Estimates for ideal, clean interfaces

PtS$_2$ (0001) [P$\bar{3}$m1] deposited on Sr$_2$Ge (100) [Pnma] by ML-predicted r2SCAN+rVV10 → work of separation (WoS) 1.1 J m⁻²
interface between Pt (111) and CaSnO$_3$ (001) by ML-predicted r2SCAN+rVV10 (remark: this method failed a lab check: a work of adhesion's change between two substrates) → interfacial cleavage energy 1.6 J m⁻²
Fm-3m ThN(100) on I4/mcm Ba3SiO5(001) by ML-predicted r2SCAN+rVV10 (remark: this method failed a lab check: work of separation) → work of separation (WoS) 1.1 J m⁻²
AgBr (100) [Fm$\bar{3}$m] deposited on Li$_2$Se (110) [Fm$\bar{3}$m] by ML-predicted r2SCAN+rVV10 → work of separation (WoS) 0.7 J m⁻²
Ni$_3$C (01$\bar{1}$2) [R$\bar{3}$c] deposited on NdB$_6$ (111) [Pm$\bar{3}$m] by ML-predicted r2SCAN+rVV10 → work of separation (WoS) 3.2 J m⁻²
BaNb$_7$O$_9$ (001) [P4/mmm] deposited on ZnTe (110) [F$\bar{4}$3m] by ML-predicted r2SCAN+rVV10 (remark: this method failed a lab check: work of separation) → work of separation (WoS) 0.6 J m⁻²
CrB$_4$ (101) [Pnnm] deposited on Ag$_2$ZnSnS$_4$ (001) [I$\bar{4}$2m] by ML-predicted r2SCAN+rVV10 (remark: this method failed a lab check: work of separation) → work of separation (WoS) 1 J m⁻²
SrUO$_4$ (01$\bar{1}$2) [R$\bar{3}$m] deposited on SmSF (001) [P4/nmm] by ML-predicted r2SCAN+rVV10 → work of separation (WoS) 0.6 J m⁻²
Fm-3m Al(100) on P-4m2 AlInAs2(001) [zincblende (100)] by ML-predicted r2SCAN+rVV10 (remark: this method failed a lab check: work of separation) → work of separation (WoS) 1.2 J m⁻²
P-6m2 MoP(0001) on I4/mmm ZrH2(112) by ML-predicted r2SCAN+rVV10 → work of separation (WoS) 3.1 J m⁻²
interface between Cu (001) and β-silicon nitride-type Si$_3$N$_4$ (10$\bar{1}$0) by ML-predicted r2SCAN+rVV10 (remark: this method failed its lab check) → interfacial cleavage energy 2 J m⁻²
MnPS$_3$ (001) [C2/m] deposited on SrMg$_2$N$_2$ (0001) [P$\bar{3}$m1] by ML-predicted r2SCAN+rVV10 → work of separation (WoS) 0.6 J m⁻²
P4/nmm LaCuOS(001) on F-43m GaAs(100) by ML-predicted r2SCAN+rVV10 → work of separation (WoS) 1.6 J m⁻²
Re (0001) [P6$_3$/mmc] deposited on ErMg (111) [Pm$\bar{3}$m] by ML-predicted r2SCAN+rVV10 → work of separation (WoS) 3.4 J m⁻²
HfO$_2$ (10$\bar{1}$) [P2$_1$/c] deposited on AgLaOS (001) [P4/nmm] by ML-predicted r2SCAN+rVV10 → work of separation (WoS) 0.9 J m⁻²
Cu(111) on BN(110) (zinc blende structure) by ML-predicted r2SCAN+rVV10 (remark: this method failed its lab check) → interfacial cleavage energy 1.2 J m⁻²